| Compound | Space group | Functional | Interband ε2 at 1 eV |
|---|---|---|---|
| BaGe3Ir | P4/nmm | ML-r2SCAN | 38.7 |